{"formula": "NdSeF", "sg": "P4/nmm", "case": "at 300 K", "xc": "ML-DFT-r2SCAN", "frequency at which the normalised accumulated lattice thermal conductivity reaches 50% [cm^-1]": 68.6}
{"formula": "Mg3MnF8", "sg": "F222", "xc": "ML-r2SCAN+U", "F_vib including zero-point energy at 298 K [meV/atom]": 28}
{"formula": "RhSF", "sg": "P3m1", "xc": "ML-r2SCAN+rVV10", "c-axis electron effective mass [m_0]": 1.54}
{"formula": "CsKNaTaSe4", "sg": "P1", "xc": "ML-r2SCAN+rVV10", "m_h* along c [m_0]": 2.84}